| Formula | Symmetry | Theory | m_e* [m_0] |
|---|---|---|---|
| triclinic AgIn3S5 | P1 | ML-r2SCAN+rVV10 | 0.205 |